Estimated by a model fitted to DFT

ML-estimated r2SCAN+rVV10 run on NdGa2(0001) [P6/mmm]/AlNbO4(20-1) [C2/m] (remark: this method failed a lab check: work of separation) finished: work of separation = 1.8 J/m²
ML-estimated r2SCAN+rVV10 run on YPt2(111) [Fd-3m]/SrPd5(11-21) [P6/mmm] finished: work of separation = 3.2 J/m²
ML-estimated r2SCAN+rVV10 run on Ni3Se2(01-12) [R32]/MgRh2O4(110) [Fd-3m] (remark: this method failed a lab check: work of separation) finished: work of separation = 1.9 J/m²
ML-estimated r2SCAN+rVV10 run on Pm-3m AuZn(111) on Pm-3m HoTl(100) finished: work of separation = 3.1 J/m²
ML-estimated r2SCAN+rVV10 run on Cu3Al(100) [Pmmn]/TiRu(111) [Pm-3m] finished: work of separation = 3.8 J/m²
ML-estimated r2SCAN+rVV10 run on P4/mmm FePt(001) on Pm-3m FeRh(100) finished: work of separation = 5.8 J/m²
ML-estimated r2SCAN+rVV10 run on R-3m MoB2(10-14) on I4/mcm Ta2Si(211) finished: work of separation = 4 J/m²
ML-estimated r2SCAN+rVV10 run on YPt2(110) [Fd-3m]/Gd2Sn2O7(110) [Fd-3m] (remark: this method failed a lab check: work of separation) finished: work of separation = 2.2 J/m²
ML-estimated r2SCAN+rVV10 run on Ac(111) [Fm-3m]/Ir2Si(001) [Pnma] finished: work of separation = 3.6 J/m²
ML-estimated r2SCAN+rVV10 run on Ag(111) on MoC(10−10) (tungsten carbide structure) (remark: this method has passed no lab check, and failed one on pairs that react) finished: work of separation = 2.6 J/m²
ML-estimated r2SCAN+rVV10 run on As2Te3(201) [C2/m]/CsCl(110) [Pm-3m] finished: work of separation = 0.2 J/m²
ML-estimated r2SCAN+rVV10 run on InGaN2(100) [Pmc2_1] [wurtzite (11-20)]/K2Te(110) [Fm-3m] finished: work of separation = 0.7 J/m²